Machine-learning estimates, not calculations

ML-estimated HSE06 gives a F atom at an interstitial site beside In substituting for Si in zinc-blende SiGe in F-43m (an ordered alloy) (remark: shallow levels aren't counted) a (0/-2) level measured from the valence band maximum of 0.69 eV.

estimated HSE06 predicts that the Be_Al-Ge_Al pair in α-Al2O3 (remark: shallow levels aren't counted) has a transition level above valence band (+1/0) of 0.7 eV.

surrogate HSE06 gives the nearest-neighbour configuration of the Fe_i defect and a single H interstitial in o-HfO2 in Pca21 (remark: shallow levels aren't counted) a location of ε(+3/+2) above the valence band edge of 2.55 eV.

ML-predicted HSE06 predicts that a complex of substitutional carbon on the aluminum sublattice and a niobium atom occupying an aluminum site in w-AlN (remark: shallow levels aren't counted) has a transition level above valence band (+1/0) of 3.52 eV.

ML-HSE06 gives Ag substituting for Si directly beside interstitial Mn in diamond cubic Si in Fd-3m (remark: shallow levels aren't counted) a transition level above valence band (0/-1) of 0.97 eV.

estimated HSE06 gives a complex of a single Cr interstitial and substitutional Ge on the Si site at nearest-neighbour separation in 4H-SiC in P63mc (remark: shallow levels aren't counted) a transition level above valence band (0/-1) of 2.96 eV.

ML-predicted HSE06 predicts that magnesium on the tin site beside carbon on the oxygen site in alpha-SnO in P4/nmm (remark: shallow levels aren't counted) has a +4/+2 level, VBM-referenced of 0.18 eV.

ML-predicted HSE06 predicts that one S atom in place of a host O atom and Be occupying one Zr site on neighbouring sites in zircon (ZrSiO4) (remark: shallow levels aren't counted) has a ε(0/-2) referenced to the valence band edge of 2.68 eV.

surrogate HSE06 predicts that the first-neighbour pair formed by an interstitial Fe atom and one Mn atom in place of a host Si atom in β-Si3N4 (remark: shallow levels aren't counted) has a ε(-1/-2) above the valence band maximum of 4.46 eV.

estimated HSE06 gives the K-on-Mg substitution and the B-on-Mg substitution side by side in rock-salt MgO (remark: shallow levels aren't counted) a +1/0 charge-state transition energy above the VBM of 0.76 eV.

ML-estimated HSE06 gives the 1NN complex of Ge on the La sublattice with one Ca atom in place of a host La atom in rhombohedral LaAlO3 (remark: shallow levels aren't counted) a ε(+1/0) referenced to the valence band edge of 0.32 eV.

ML-predicted HSE06 predicts that Mn on B's site next to a vacancy of N in cubic BN (remark: shallow levels aren't counted) has a ε(+1/0) referenced to the valence band edge of 2.09 eV.

estimated HSE06 predicts that a nearest-neighbor pair of Sr in place of one Ti atom and Se at an O site in rutile (TiO2) (remark: shallow levels aren't counted) has a ε(+2/0) referenced to the valence band edge of 0.96 eV.

surrogate HSE06 predicts that F on P's site next to O on P's site in 3C-GaP (remark: shallow levels aren't counted) has a (0/-1) level measured from the valence band maximum of 1.56 eV.

ML-estimated HSE06 gives the nearest-neighbour configuration of the F_i defect and the C vacancy in C in Fd-3m (remark: shallow levels aren't counted) a transition level for -1/-2 relative to the VBM of 3.6 eV.

ML-HSE06 gives nitrogen substituting for oxygen next to a Na_Si substitution in α-quartz SiO2 (remark: shallow levels aren't counted) a (-2/-3) level measured from the valence band maximum of 5.72 eV.

surrogate HSE06 predicts that a nearest-neighbor pair of Mg replacing a Mo atom and Ba at a Mo site in 2H-MoS2 in P63/mmc (remark: shallow levels aren't counted) has a ε(-2/-3) above the valence band maximum of 1.27 eV.

ML-estimated HSE06 predicts that substitutional tin on the zinc sublattice beside lithium on the zinc site in zinc-blende ZnSe (remark: shallow levels aren't counted) has an energy of the +1/-1 transition above the valence band top of 1.95 eV.

ML-HSE06 predicts that La at a site normally held by Ga paired with one F atom in an interstitial position at nearest-neighbour distance in crystalline InGaZnO4, with Ga and Zn ordered in rows (remark: shallow levels aren't counted) has an energy of the +1/0 transition above the valence band top of 0.58 eV.

ML-HSE06 gives a Cd atom occupying a Ga site paired with an Y atom occupying a Ga site in alpha-GaN (remark: shallow levels aren't counted) a transition level above valence band (+1/0) of 0.01 eV.

ML-HSE06 predicts that the Al_Ga-V_As pair in zinc-blende GaAs (remark: shallow levels aren't counted) has a +1/-1 charge-state transition energy above the VBM of 0.83 eV.

ML-HSE06 predicts that Lu substituting for Zr next to a Ti atom occupying a Zr site in monoclinic ZrO2 (remark: shallow levels aren't counted) has a transition level above valence band (-1/-2) of 3.99 eV.

surrogate HSE06 predicts that fluorine on the tellurium site next to a Si_Cd substitution in zinc-blende CdTe (remark: shallow levels aren't counted) has a thermodynamic +3/+1 level above the valence band of 0.71 eV.

surrogate HSE06 gives a vacancy left by a missing O atom with a single Fe interstitial as its nearest neighbour in wurtzite BeO in P63mc (remark: shallow levels aren't counted) a -1/-2 charge-state transition energy above the VBM of 7.6 eV.